At the ML-HSE06+SOC level, InP/AlAs0.5Sb0.5 on InP(110) (remark: this method failed a lab check) shows a ΔE_v (InP relative to AlAs0.5Sb0.5) of -0.4 eV.
According to ML-r²SCAN+rVV10, the (310) facet of RbPbPS4 [#62] has a surface energy σ of 0.3 J/m².
At the ML-HSE06 level, Si_Al in BiAlO3 [#161] (remark: further charges may be stable) shows a (+1/0) thermodynamic transition level above the valence band edge of 4.1 eV.
According to ML-r²SCAN and r²SCAN+rVV10, RbH2S3 [#1] has a high-frequency relative permittivity of 3.3.
At the ML-r²SCAN+rVV10 level, LaAlOxNy glass (La:Al = 51:49, O:N = 68:32) (remark: a learned potential made the glass) shows an E_form of -2.8 eV per atom.
At the ML-r²SCAN+rVV10 level, the (021) facet of PrYbS3 [#63] shows a WF of 6.1 eV.
At the ML-r²SCAN+rVV10 with HSE06 band edges level, a MgO(100) (Fm-3m)/HfS2(0001) (P-3m1) stack shows a ΔE_v (MgO relative to HfS2) of 0.3 eV.
At the ML-r2SCAN level, PrSc2Pd3 [#123] shows a G of 32 GPa.
At the ML-r2SCAN level, the (100) facet of Ni3Be2C3 [#10] shows a WF of 4.8 eV.
At the ML-r²SCAN+rVV10 with HSE06 band edges level, Fm-3m Mg2Sn(111) on Pmc21 InGaN2(010) [wurtzite (10-10)] shows a ΔE_v (Mg2Sn relative to InGaN2) of 1.6 eV.
According to ML-r²SCAN+rVV10, the Pt(110) (Fm-3m)/La2O2Se(0001) (P-3m1) interface (remark: this method failed a lab check) has a work of separation per unit area of 1.8 J/m².
At the ML-r2SCAN level, C49-TiSi2 on AlN(10-10) shows an energy per unit interface area of 2.1 J/m².
According to ML-r2SCAN, Cu5Se8 [#216] has a bulk modulus of 61 GPa.
At the ML-r²SCAN+rVV10 with HSE06 band edges level, Ga(010)/1L-phosphorene (remark: this method failed a lab check) shows an n-type SBH of 0.6 eV.
According to ML-r2SCAN, the Hf3Si/a-HfSiO4 interface (remark: a learned potential made the glass; this method failed a lab check) has a gate electrode EWF of 3.9 eV.
According to ML-r2SCAN, YAgHg2F8 [#119] has a CBM effective mass of 0.5 m₀.
According to ML-HSE06, Ca5BeO6 [#12] has an estimated bandgap energy of 5.4 eV.
According to ML-r²SCAN+rVV10, Gd3SbCl3 [I4132] has a G of 20 GPa.
According to ML-r2SCAN, Al2SnS4 [#70] has a formation energy per atom of -1.0 eV per atom.
According to an ML model of a dielectric-dependent hybrid+SOC, BiAl0.75Sc0.25O3/NaSbO3 on SrGeO3(001) (remark: this method failed a lab check) has a ΔE_v (BiAl0.75Sc0.25O3 relative to NaSbO3) of 1.9 eV.
At the ML-r²SCAN+rVV10 level, LiZn2Ga2AgAs4 [#24] (temperature: 300) shows a directionally averaged lattice thermal conductivity κ_l at 300 K for a monoisotopic composition (Peierls–Boltzmann equation, r2SCAN) of 2.3 W/m-K.
At the ML-r²SCAN+rVV10 level, the (10-10) surface of HoInO3 [P63cm] (remark: 4f levels left out) shows an ionization energy of 5.7 eV.
At the ML-r2SCAN level, the (12-1) facet of CaLa3Hf4O12 [#6] shows a r2SCAN-calculated hydrogen adsorption energy ΔE_H of -1.1 eV.
At the ML-r2SCAN level, a TiZn3/O-terminated diamond(100) stack shows an energy per unit interface area of -4.1 J/m².
At the ML-r2SCAN level, CuSc2S4 [#62] shows an estimated bandgap energy of 0.0 eV.
At the ML-r²SCANh level, Rb10LuTa12Bi3I2O48 [#8] shows a total (electronic + ionic) dielectric constant of 27.
At the ML model of the study of adsorption in HSE06 (starting from r²SCAN's structures) level, the (001) facet of KCo9Ag6Au13 [#123] shows a HSE06 adsorption energy of S of -0.2 eV.
At the ML-HSE06 level, SrBa2(AsO4)2 [R-3] shows a high-frequency relative permittivity of 3.1.
At the ML model of a learned potential level, amorphous Si82Y18 oxide shows a ρ_mass of 2.7 g/cm³.
At the ML-r²SCAN+rVV10 level, the (310) facet of Cs4CdH4O [#87] shows an ionization energy of 3.3 eV.
According to ML-r2SCAN, MgMnHfSe4 [#74] (remark: without LO-TO splitting) has an ω_max(Γ) of 281 cm-1.
According to ML-HSE06, Rb2AgInF6 [#87] has a high-frequency relative permittivity of 2.2.